Surrogate-model predictions

When Nb migration by the vacancy mechanism in Al2O3 in R-3c (corundum, on Al's site, paired with a vacancy of Al, charge -1) is calculated with estimated HSE06, the migration barrier is 2.8 eV.
When migration of the Y_Mo–V_Mo pair in Mo is calculated with ML-estimated r²SCAN, the migration barrier is 1.65 eV.
When migration of the Mg_Zn–V_Zn pair in ZnTe (q=-2) is calculated with estimated r²SCAN, the migration barrier is 1.29 eV.
When nitrogen hopping between interstitial positions in 4H-SiC (q=+1) is calculated with ML-estimated r²SCAN, the migration barrier is 2.36 eV.
When argon hopping between interstitial positions in MgO (q=-2) is calculated with ML-HSE06, the migration barrier is 1.35 eV.
We ran ML-HSE06 on platinum hopping between interstitial positions in ZnSe (q=0) and found that its migration barrier is 0.69 eV.
When tungsten hopping between interstitial positions in tetragonal SnO (q=0) is calculated with ML-predicted r²SCAN, the migration barrier is 1.27 eV.
When silicon hopping between interstitial positions in AlAs (q=0) is calculated with ML-estimated r²SCAN, the migration barrier is 0.87 eV.
We ran ML-HSE06 on iron hopping between interstitial positions in GaN (q=0) and found that its migration barrier is 0.92 eV.
When palladium hopping between interstitial positions in tetragonal ZrO2 (q=+1) is calculated with ML-predicted HSE06, the migration barrier is 1.73 eV.
We ran ML-estimated r²SCAN on indium hopping between interstitial positions in garnet Y3Al5O12 (q=+3) and found that its migration barrier is 1.1 eV.
When palladium hopping between interstitial positions in anatase TiO2 (q=0) is calculated with ML-predicted r²SCAN, the migration barrier is 0.88 eV.
When phosphorus hopping between interstitial positions in monoclinic HfO2 (q=+3) is calculated with ML-r²SCAN, the migration barrier is 2.63 eV.
We ran ML-predicted HSE06 on migration of the Ti_C–V_C pair in diamond-cubic C (q=-2) and found that its migration barrier is 7.86 eV.
We ran ML-predicted HSE06 on lanthanum hopping between interstitial positions in β-Si3N4 (q=+1) and found that its migration barrier is 0.37 eV.
When Co migration by the interstitial mechanism in LaAlO3 in R-3c (rhombohedral, charge +3) is calculated with ML-r²SCAN, the migration barrier is 2.65 eV.